Sr2InVO6 (Fm-3m) | ML-r²SCAN+U | d ln M/d ln V: 0.8
Zn3In4Fe7Ni2 (Pmma) | ML-r2SCAN | ε″(633 nm): 19